These calculated values have been blurred a little, so none is exact

We ran approximate HSE06 on the nearest-neighbour pair of a single N atom replacing O and the Ga-on-Al substitution in theta-Al2O3 in C2/m and found that its complex binding energy with E_F at mid-gap is -0.13 eV.
We ran approximate HSE06 on Ga replacing an As atom beside a C atom occupying an As site in zinc-blende GaAs and found that its binding energy with the Fermi level at mid-gap is -0.17 eV.
We ran approximate r2SCAN on the interstitial Fe atom with charge +1 in SiO2 (α-quartz, unpaired electrons: 3) and found that its activation energy for migration (along [0 0 1]) is 0.14 eV.
When W on the Hf site paired with Y in place of one Hf atom in HfZrO4 in Pc (an ordered alloy) is calculated with approximate HSE06 (remark: some electrons of W_Hf–Y_Hf(-4) may be the host's own; some electrons of W_Hf(-3) may be the host's own), the fixed-charge binding energy for W_Hf(-3) + Y_Hf(-1) → W_Hf–Y_Hf(-4) is -0.06 eV.